Estimates for ideal, clean interfaces

| Formula | Functional | Work of separation [J/m²] |
|---|---|---|
| cubic Ag3PO4(110) on top of orthorhombic SrHfO3(001) | ML-r²SCAN+rVV10 | 1.5 |
| I4/mmm CaO2(001) on I41/a SrZnF4(001) | ML-r²SCAN+rVV10 | 0.8 |